Estimated by a model fitted to DFT

1. sinoite (Si$_2$N$_2$O), (Se$_{\mathrm{N}}$–Ga$_{\mathrm{Si}}$) defect complex: estimated HSE binding energy (positive if they attract) (Fermi level at mid-gap) 1.19 eV
2. cubic Cu$_2$O (Pn$\bar{3}$m), Mn$_{\mathrm{i}}$ diffusion, cuprite, 3+ charge state: ML-HSE migration barrier 0.65 eV
3. 2H-MoS$_2$, (F$_{\mathrm{i}}$–Zr$_{\mathrm{Mo}}$) defect complex: ML-predicted HSE binding energy (positive if they attract) (Zr_Mo(-2) + F_i(-1) + h⁺ → Zr_Mo–F_i(-2)) -0.01 eV
4. BN (F-43m), C on B's site next to La on B's site: surrogate HSE binding energy (positive if they attract) (C_B(+1) + La_B(+1) → C_B–La_B(+2)) 0.12 eV
5. zincblende ZnSe, (V$_{\mathrm{Zn}}$–W$_{\mathrm{Zn}}$) defect complex: ML-HSE binding energy (positive if they attract) (W_Zn(+2) + v_Zn(-1) → W_Zn–v_Zn(+1)) 0.93 eV
6. monoclinic ZrO$_2$, (F$_{\mathrm{i}}$–Se$_{\mathrm{O}}$) defect complex: estimated HSE binding energy (positive if they attract) (Fermi level at the conduction band's bottom) 0.43 eV
7. wurtzite AlN (P63mc), Mn on Al's site next to P on N's site: ML-predicted HSE binding energy (positive if they attract) (Fermi level at the conduction band's bottom) 0.28 eV
8. rutile (TiO$_2$), (Fe$_{\mathrm{i}}$–Be$_{\mathrm{i}}$) defect complex: estimated HSE binding energy (positive if they attract) (Be_i(+2) + Fe_i(+3) → Be_i–Fe_i(+5)) -0.11 eV
9. wurtzite GaN, (Cr$_{\mathrm{i}}$–Si$_{\mathrm{Ga}}$) defect complex: ML-estimated HSE binding energy (positive if they attract) (Si_Ga(+1) + Cr_i(0) → Si_Ga–Cr_i(+1)) 0.25 eV
10. β-Si$_3$N$_4$, (Se$_{\mathrm{N}}$–P$_{\mathrm{Si}}$) defect complex: surrogate HSE (remark: shallow levels aren't counted) transition level above valence band (-2/-4) 5.59 eV
11. bixbyite In$_2$O$_3$ (Ia$\bar{3}$), (S$_{\mathrm{O}}$–Na$_{\mathrm{In}}$) defect complex: ML-predicted HSE (remark: shallow levels aren't counted) transition level above valence band (+2/0) 1.79 eV
12. diamond cubic Si (Fd-3m), As on Si's site next to interstitial Co: estimated HSE (remark: shallow levels aren't counted) transition level above valence band (+1/0) 0.85 eV